Machine-learning estimates, not calculations

TaO2(101) deposited on BaSiN2(010) by ML-r2SCAN+rVV10 (remark: this method failed a lab check: work of separation) => ideal work of separation (W_sep) 0.49 J m-2
Fm-3m Co2FeAl(100) on I4/m Zr5Te4(100) by ML-r2SCAN+rVV10 => ideal work of separation (W_sep) 2.42 J m-2
Cu3Sn(100) deposited on Ba2ZnN2(110) by ML-r2SCAN+rVV10 (remark: this method failed a lab check: work of separation) => ideal work of separation (W_sep) 1.04 J m-2
Fm-3m Pt(110) on Pnnm CaBr2(010) by ML-r2SCAN+rVV10 (remark: this method failed a lab check: work of separation) => ideal work of separation (W_sep) 0.92 J m-2
SrCN2(11-20) deposited on K3Bi(0001) by ML-r2SCAN+rVV10 => ideal work of separation (W_sep) 0.52 J m-2
AgLaOS(001) deposited on CuPN2(101) by ML-r2SCAN+rVV10 => ideal work of separation (W_sep) 2.08 J m-2
Ni3N(11-21) deposited on SrCaGe(001) by ML-r2SCAN+rVV10 (remark: this method failed a lab check: work of separation) => ideal work of separation (W_sep) 2.12 J m-2
RhTe(10-11) deposited on SrO2(001) by ML-r2SCAN+rVV10 (remark: this method failed a lab check: work of separation) => ideal work of separation (W_sep) 0.5 J m-2
Pm-3m HoHg(110) on I-42d CuInSe2(101) by ML-r2SCAN+rVV10 (remark: this method failed a lab check: work of separation) => ideal work of separation (W_sep) 1.9 J m-2
V(110) deposited on MoB2(10-11) by ML-r2SCAN+rVV10 => ideal work of separation (W_sep) 5.72 J m-2
ZrW2(111) deposited on BeF2(10-11) by ML-r2SCAN+rVV10 (remark: this method failed a lab check: work of separation) => ideal work of separation (W_sep) 1.18 J m-2
Ti6Ge5(010) deposited on PtGe(001) by ML-r2SCAN+rVV10 => ideal work of separation (W_sep) 2.81 J m-2
R3m NiS(11-20) on P-3m1 MgO2H2(0001) by ML-r2SCAN+rVV10 (remark: this method failed a lab check: work of separation) => ideal work of separation (W_sep) 0.39 J m-2
ScCl3(0001) deposited on K2SiF6(111) by ML-r2SCAN+rVV10 => ideal work of separation (W_sep) 0.17 J m-2
P42/mnm V8N(110) on P6/mmm ScB2(10-11) by ML-r2SCAN+rVV10 => ideal work of separation (W_sep) 4.1 J m-2
Fm-3m TiC(100) on R-3m Ti8C5(0001) by ML-r2SCAN+rVV10 => ideal work of separation (W_sep) 4.23 J m-2
PrPt2(111) deposited on CdTe(111)A by ML-r2SCAN+rVV10 (remark: this method failed a lab check: work of separation) => ideal work of separation (W_sep) 1.74 J m-2
CuPd(110) on Zr-ended Zr2SnC(0001) (211 MAX structure) by ML-r2SCAN+rVV10 (remark: this method has passed no lab check, and failed one on pairs that react) => separation work 4.41 J m-2
Na(110)/MoO2(−101) interface by ML-r2SCAN+rVV10 (remark: this method has passed no lab check, and failed one on pairs that react) => separation work 1.38 J m-2
NdBO3(101) deposited on BeS(100) by ML-r2SCAN+rVV10 => ideal work of separation (W_sep) 1.48 J m-2
P21/c Pd7Se2(001) on Pnma CaSnO3(100) by ML-r2SCAN+rVV10 (remark: this method failed a lab check: work of separation) => ideal work of separation (W_sep) 1.25 J m-2
MoB(001) deposited on Hf(0001) by ML-r2SCAN+rVV10 => ideal work of separation (W_sep) 5.02 J m-2
LaTe(100) deposited on Ni(110) by ML-r2SCAN+rVV10 => ideal work of separation (W_sep) 2.45 J m-2
Rb2O(100) deposited on YPO4(110) by ML-r2SCAN+rVV10 => ideal work of separation (W_sep) 0.33 J m-2
Pm-3m ErMg(110) on Fm-3m NbN(100) by ML-r2SCAN+rVV10 => ideal work of separation (W_sep) 2.71 J m-2
ThSe(100) deposited on Mo5Si3(100) by ML-r2SCAN+rVV10 => ideal work of separation (W_sep) 2.85 J m-2
Pnma Nb2C(100) on Fm-3m ZrN(100) by ML-r2SCAN+rVV10 => ideal work of separation (W_sep) 3.33 J m-2
V3S(101) deposited on Ta3AlC2(0001) by ML-r2SCAN+rVV10 => ideal work of separation (W_sep) 4.27 J m-2
MgPd(111) deposited on KZnF3(110) by ML-r2SCAN+rVV10 (remark: this method failed a lab check: work of separation) => ideal work of separation (W_sep) 1.1 J m-2
Zr5Te4(110) deposited on Ni2Ge(001) by ML-r2SCAN+rVV10 => ideal work of separation (W_sep) 2.18 J m-2
P63/mmc Dy(10-10) on Fm-3m ScS(100) by ML-r2SCAN+rVV10 => ideal work of separation (W_sep) 1.45 J m-2
Fm-3m Ir(111) on Pnma ScAlO3(001) by ML-r2SCAN+rVV10 (remark: this method failed a lab check: work of separation) => ideal work of separation (W_sep) 1.75 J m-2